Surrogate-model predictions

## TiIr3(100)/BaI2(100) stack
ML-predicted r²SCAN+rVV10 results
remark: this method failed a lab check: work of separation
W_sep: 0.99 J/m^2